# A fitted model's guesses for possibly hypothetical materials (not calculations)

With ML-r²SCAN, we obtain for Y2Cu3Ni (space group Pmm2) a spin polarization of the current of 5 %.
Calculations on orthorhombic TaNb₃Ru₄ (space group Pmmm) with ML-r²SCAN yield a spin polarization of the current of 7 %.
With ML-r²SCAN, we obtain for tetragonal Nb₃Al₃CuAu₂ (space group I4̄2m) a spin polarization of the current of -2 %.
Calculations on tetragonal MnGaAlSn (space group P4) with ML-r²SCAN yield a spin polarization of the current of 21 %.
With ML-r²SCAN, we obtain for trigonal Ba₁₅Ni₃Sn₆Ir₂Ru₄O₄₅ (space group P3m1) a spin polarization of the current of 85 %.
Calculations on La3Fe21Mo8N8 (space group C2) with ML-r²SCAN yield a spin polarization of the current of 12 %.
With ML-r2SCAN+rVV10, we obtain for monoclinic Sr₈NiCu₂ (space group C2/m) a spin polarization of the current of -1 %.
Calculations on monoclinic Sr₈Mn₃N₈ (space group C2/m) with ML-r²SCAN yield a spin polarization of the current of 96 %.
Calculations on trigonal Ti₆PtMo₂ (space group P3̄m1) with ML-r²SCAN yield a spin polarization of the current of 7 %.
With ML-r²SCAN, we obtain for tetragonal YOs₉Ge₂ (space group P4/mmm) a spin polarization of the current of 11 %.
Calculations on CrFe2Mn8 (space group C2/m) with ML-r²SCAN yield a spin polarization of the current of 19 %.
Calculations on tetragonal CuNi₆In (space group P4/mmm) with ML-r²SCAN yield a spin polarization of the current of 41 %.
Calculations on Mg2Zn7Co9Pd5Au (space group Cm) with ML-r²SCAN yield a spin polarization of the current of 77 %.
Calculations on cubic YCu₃Pt₄O₁₂ (space group Im3̄) with ML-r2SCAN+U yield a spin polarization of the current of -34 %.
With ML-r²SCAN, we obtain for rhombohedral Ba₄Cu₂IrPd₄W (space group R3̄m) a spin polarization of the current of -1 %.
With ML-r²SCAN, we obtain for orthorhombic Mn₃Rh₅ (space group Cmmm) a spin polarization of the current of 5 %.
With ML-r²SCAN, we obtain for triclinic LaMnSiN (space group P1̄) a spin polarization of the current of 10 %.
Calculations on orthorhombic Mn₂Cu₂AgSnPt₂ (space group Amm2) with ML-r²SCAN yield a spin polarization of the current of 39 %.
With ML-r²SCAN, we obtain for TcFeCuBi (space group I-4m2) a spin polarization of the current of 23 %.
With ML-r²SCAN, we obtain for tetragonal Ti₄Au₃FeSi₄ (space group P4̄m2) a spin polarization of the current of 1 %.
With ML-r²SCAN, we obtain for tetragonal CoZr₂Zn (space group I4/mmm) a spin polarization of the current of 22 %.
Calculations on tetragonal Ba₂Ir₂GeSi (space group P4mm) with ML-r2SCAN+rVV10 yield a spin polarization of the current of -4 %.
Calculations on tetragonal Sc₉Hf₂U (space group P4/mmm) with ML-r²SCAN yield a spin polarization of the current of -5 %.
With ML-r²SCAN, we obtain for tetragonal Ni₆PdPt (space group P4/mmm) a spin polarization of the current of 39 %.
With ML-r²SCAN, we obtain for tetragonal Pa₆Ni (space group I4/mcm) a spin polarization of the current of -22 %.
Calculations on monoclinic Sc₂NiGeAl (space group C2/m) with ML-r²SCAN yield a spin polarization of the current of 15 %.
Calculations on tetragonal Ba₅VCuOs₂Ru₂ (space group I4/mcm) with ML-r²SCAN yield a spin polarization of the current of 1 %.
With ML-r²SCAN, we obtain for tetragonal Ir₂MnSi (space group P4/mmm) a spin polarization of the current of 14 %.
With ML-r²SCAN, we obtain for tetragonal GdNbFeCoGe₄ (space group I4̄m2) a spin polarization of the current of 7 %.
Calculations on tetragonal Y₂Pt₃AgCu₄ (space group P4̄m2) with ML-r²SCAN yield a spin polarization of the current of 7 %.
Calculations on Sc4CoCu2Pt (space group P-3m1) with ML-r²SCAN yield a spin polarization of the current of 19 %.
With ML-r²SCAN, we obtain for orthorhombic Tb₆NiRh₂ (space group Fmmm) (remark: 4f moments left out) a spin polarization of the current of 5 %.